Calculated results with some random noise added

According to approximate HSE06, the P<sub>C</sub>–F<sub>i</sub> center in 4H-CSi (remark: P_C–F_i(+2) is lower with its parts further apart) has a transition level ε(+2/0) measured from the VBM of 0.87 eV. At the approximate HSE06 level, the La<sub>Hf</sub>–Si<sub>Hf</sub> center in ferroelectric orthorhombic HfO<sub>2</sub> shows a transition level ε(0/-1) measured from the VBM of 1.56 eV. According to approximate HSE06, Y on Al's site next to a vacancy of Al in α-Al2O3 (R-3c) (remark: Y_Al–v_Al(+2) can rearrange into a lower defect; the host may rearrange around Y_Al–v_Al(+2); Y_Al–v_Al(+1) can rearrange into a lower defect; the host may rearrange around Y_Al–v_Al(+1); Y_Al–v_Al can rearrange into a lower defect) has a transition level ε(+2/+1) measured from the VBM of 0.87 eV.